Output of a DFT surrogate for real and hypothetical materials (not simulated directly).

Q: What does ML-r2SCAN with HSE06 band edges give for ScNiSi on an AlGaAs2(110) substrate (remark: this method failed a lab check)?
A: The Schottky barrier Φ_n is 0.73 eV.

Q: What does ML-r²SCAN give for Be11Sc5Y3La3 (P4/mbm)?
A: The intrinsic resistivity at 300 K is 104 uOhm cm.

Q: What does ML-r²SCAN give for BeZnO2 (Pna2_1)?
A: The average lattice thermal conductivity κ_L at 300 K without isotope scattering (Boltzmann transport equation, r2SCAN) is 23.7 W/(m K).

Task: estimate the ML-r²SCAN result for amorphous In56Al33S11 oxide (remark: a learned potential made the glass).
Answer: dielectric constant κ (static) 12.2